Estimated by a model fitted to DFT

ML-estimated r²SCAN+rVV10 gives a Co2FeAl(110)/InP(100) junction (remark: this method failed a lab check: work of separation) a work per unit area to separate the interface into two free surfaces of 2.64 J m⁻².
ML-estimated r²SCAN+rVV10 predicts that NaCl(110) (rock salt structure) with a K(110) overlayer (remark: this method failed a lab check: a work of adhesion's change between two substrates) has a reversible work per unit area to separate the interface into two free surfaces of 0.36 J m⁻².
ML-estimated r²SCAN+rVV10 gives Sr-terminated SrSnO3(010) (orthorhombic perovskite structure) with an Os(0001) overlayer (remark: this method failed a lab check: a work of adhesion's change between two substrates) a reversible work per unit area to separate the interface into two free surfaces of 0.89 J m⁻².
ML-estimated r²SCAN+rVV10 predicts that a Ba5Ta4O15(0001)/ilmenite-type CaSnO3(0001) junction has a work per unit area to separate the interface into two free surfaces of 1.91 J m⁻².